Estimates, from a fitted model

ML-estimated formation enthalpy [eV atom⁻¹]
As₂WO₄(SeO₃)₂: -1.3
Ga₁₃Ti₅ intermetallic: -0.41
sulfur tetrabromide (SBr₄): -0.13
potassium orthophosphate (K₃PO₄): -2.5
Sb₃Se₄: -0.25
NaIn(NO3)4: -0.65
Sm₃Sn₃As₅ (samarium tin arsenide): -0.9
Co₃Ge (cobalt germanide): -0.13
Os₂O (osmium oxide): -0.18
Cu₃W₅ intermetallic: 0.14
Ba₅Ni₃O₈ (barium nickel oxide): -2.3
Cl2F: -0.40
Se0.8Te0.2: -0.01
Sr6Fe3I3N7: -1.0
K₃TbI₆ (potassium terbium iodide): -1.7
Dy₄Zr₃Tc₄O₂₀ (dysprosium zirconium technetium oxide): -3.0
thallic sulfide (Tl₂S₃): -0.24
Sr9Rh8O24: -2.0
Sc₂FePt intermetallic (Pm3̄m): -0.69
Cu₀.₅₅₂Ni₀.₃₆₈Co₂.₀₇S₄ (copper nickel cobalt sulfide): -0.51
NaN (sodium nitride): -0.09
PrFe intermetallic: 0.01
NaIn₅Te₈ (sodium indium telluride): -0.49
RuO4: -0.64
PrHf₁₂Nb₃C₁₇ (praseodymium hafnium niobium carbide): -1.0
KGaBP₂HO₉: -2.4
Nb5Al3: -0.30
Co₀.₉₁S₀.₀₉O₂: -1.1
Ca(SbTe₃)₂: -0.45
Nd₅Y₃ intermetallic: -0.06
IH₃: 0.09
CsPd₅ intermetallic: -0.04